Estimated by a model fitted to DFT

Crystal, System, Method, Result
monoclinic HfO2, Ca substituting for Hf paired with Si occupying one O site at nearest-neighbour distance, surrogate HSE06, binding energy (positive if they attract) (Ca_Hf(-2) + Si_O(+4) → Ca_Hf–Si_O(+2)) 2.78 eV
baddeleyite (ZrO2), nearest-neighbor pair of a Lu atom occupying a Zr site and Ga on the Zr site, ML-predicted HSE06, binding energy with pair and constituents neutral 1.42 eV